Estimates from a network trained on simulations (not first-principles results)

Ru3Hf5 (space group P4/mmm) was studied in ML-r2SCAN, where its resistivity–mean free path product (ρλ) equals 16.3 ×10⁻¹⁶ Ω m². Within ML-r2SCAN, Ir12Ag3Y (space group P4/mmm) is found to have a resistivity–mean free path product (ρλ) of 9.5 ×10⁻¹⁶ Ω m². La3Zn4Ge4 (space group C2/m) was studied in ML-r2SCAN, where its resistivity–mean free path product (ρλ) equals 31.0 ×10⁻¹⁶ Ω m². Au6ZnPt2 (space group C2/m) was studied in ML-r2SCAN, where its resistivity–mean free path product (ρλ) equals 11.5 ×10⁻¹⁶ Ω m².